Estimated by a model fitted to DFT

Within estimated r²SCAN+rVV10, ZrSi(010) on a SrNbO₃(010) substrate is found to have an ideal work of separation of 1.76 J m-2.
KInTe₂(100) on a Ba₄As₂O(110) substrate was studied in estimated r²SCAN+rVV10, where its ideal work of separation equals 0.4 J m-2.
Within estimated r²SCAN+rVV10, Pd₃S(001) on a Ca₂PI(101̄4) substrate (remark: this method failed a lab check: work of separation) is found to have an ideal work of separation of 1.6 J m-2.
Ti₅Al₂C₃(0001) on an YRh₂(100) substrate was studied in estimated r²SCAN+rVV10, where its ideal work of separation equals 4.03 J m-2.